Estimated by a model fitted to DFT

1. 4H-carborundum, titanium at the silicon position complexed with sodium at an interstitial site (Ti_Si–Na_i): ML-estimated HSE06 binding energy (positive if they attract) (between neutral defects) 1.05 eV
2. bixbyite In2O3 in Ia-3, Ca on In's site next to Ga on In's site: ML-predicted HSE06 binding energy (positive if they attract) (between neutral defects) 0.36 eV
3. theta-aluminium oxide, nitrogen at the oxygen position complexed with chlorine at an interstitial site (N_O–Cl_i): ML-estimated HSE06 binding energy (positive if they attract) (Fermi level at the conduction band's bottom) -0.2 eV
4. ZnTe (zinc telluride), phosphorus at the tellurium position complexed with nickel at an interstitial site (P_Te–Ni_i): ML-predicted HSE06 binding energy (positive if they attract) (P_Te(-1) + Ni_i(+1) → P_Te–Ni_i(0)) 0.63 eV
5. Ge (germanium), bromine substitutional complexed with an antimony substitutional (BrGe–SbGe): ML-predicted HSE06 binding energy (positive if they attract) (Br_Ge(0) + Sb_Ge(+1) + e⁻ → Br_Ge–Sb_Ge(0)) 0.82 eV
6. zinc-blende SiGe in F-43m, S on Ge's site next to a vacancy of Si, an ordered alloy: ML-estimated HSE06 binding energy (positive if they attract) (S_Ge(+2) + v_Si(-1) → S_Ge–v_Si(+1)) 2.08 eV
7. zinc-blende ZnS, titanium at the zinc position complexed with yttrium at the zinc position (TiZn–YZn): ML-estimated HSE06 binding energy (positive if they attract) (Ti_Zn(+1) + Y_Zn(+1) → Ti_Zn–Y_Zn(+2)) -0.2 eV
8. monoclinic ordered Hf0.5Zr0.5O2 in Pc, lithium at the zirconium position complexed with nitrogen at the oxygen position (LiZr–NO), ordered mixed crystal: ML-estimated HSE06 binding energy (positive if they attract) (Li_Zr(-3) + N_O(+1) → Li_Zr–N_O(-2)) 1.15 eV
9. diamond cubic Si in Fd-3m, Sn on Si's site next to interstitial vanadium (V, which isn't a vacancy): surrogate HSE06 binding energy (positive if they attract) (Fermi level at the conduction band's bottom) 0.12 eV
10. monoclinic zirconium oxide, aluminum at the zirconium position complexed with tungsten at the zirconium position (AlZr–WZr): ML-estimated HSE06 binding energy (positive if they attract) (Al_Zr(-1) + W_Zr(-1) → Al_Zr–W_Zr(-2)) -0.07 eV
11. monoclinic hafnium dioxide in P2_1/c, oxygen vacancy complexed with copper at an interstitial site (V_O–Cu_i): ML-estimated HSE06 binding energy (positive if they attract) (Fermi level at mid-gap) 0.26 eV
12. AlN (aluminium nitride), silver at the aluminum position complexed with tin at the aluminum position (AgAl–SnAl): surrogate HSE06 binding energy (positive if they attract) (Ag_Al(-2) + Sn_Al(-1) → Ag_Al–Sn_Al(-3)) -0.49 eV
13. zinc-blende InP in F-43m, Ga on P's site next to Ga on P's site: ML-HSE06 binding energy (positive if they attract) (between neutral defects) 0.85 eV
14. alpha-quartz germanium oxide in P3_121, cadmium at the germanium position complexed with an oxygen vacancy (CdGe–VO): ML-HSE06 binding energy (positive if they attract) (Cd_Ge(-2) + v_O(+2) → Cd_Ge–v_O(0)) 3.88 eV
15. alpha-quartz SiO2 in P3221, Te on O's site next to interstitial Na: estimated HSE06 binding energy (positive if they attract) (Te_O(0) + Na_i(-1) → Te_O–Na_i(-1)) 1.72 eV
16. monoclinic InGaZnO4 (indium gallium zinc oxide) in P2/m, aluminum at the indium position complexed with titanium at the gallium position (AlIn–TiGa), ordered mixed crystal: ML-HSE06 binding energy (positive if they attract) (Fermi level at the valence band's top) -0.01 eV
17. BN in F-43m, Br on N's site next to Cd on B's site: surrogate HSE06 binding energy (positive if they attract) (Fermi level at mid-gap) 1.94 eV
18. GaSb (gallium(III) antimonide), carbon at the gallium position complexed with zinc at the gallium position (CGa–ZnGa): estimated HSE06 binding energy (positive if they attract) (Fermi level at the valence band's top) 0.32 eV
19. zircon-type hafnium orthosilicate, sulfur at the oxygen position complexed with tin at the hafnium position (SO–SnHf): ML-estimated HSE06 binding energy (positive if they attract) (S_O(+4) + Sn_Hf(0) → S_O–Sn_Hf(+4)) 0.53 eV
20. wurtzite ZnO in P63mc, Cl on O's site next to Ge on Zn's site: ML-estimated HSE06 binding energy (positive if they attract) (Fermi level at the conduction band's bottom) 0.05 eV
21. GaN (gallium(III) nitride), silicon at the gallium position complexed with a nitrogen vacancy (SiGa–VN): estimated HSE06 binding energy (positive if they attract) (between neutral defects) 0.3 eV
22. sinoite (disilicon dinitride oxide), boron at the silicon position complexed with barium at the silicon position (BSi–BaSi): ML-HSE06 binding energy (positive if they attract) (B_Si(-1) + Ba_Si(0) → B_Si–Ba_Si(-1)) 1.34 eV
23. 2H-tungsten(IV) selenide, sodium at the tungsten position complexed with titanium at the tungsten position (NaW–TiW): ML-estimated HSE06 binding energy (positive if they attract) (between neutral defects) 1.05 eV
24. GaAs (gallium(III) arsenide), magnesium at the gallium position complexed with magnesium at the gallium position (MgGa–MgGa): ML-predicted HSE06 binding energy (positive if they attract) (between neutral defects) -0.05 eV